Estimated by a model fitted to DFT

| Compound | Symmetry | System | Theory | Binding energy (positive if they attract) (Be_Hf(-2) + O_Hf(-4) → Be_Hf–O_Hf(-6)) [eV] |
|---|---|---|---|---|
| monoclinic HfO2 | P21/c | Be replacing a Hf atom paired with substitutional O on the Hf sublattice | estimated HSE06 | -0.81 |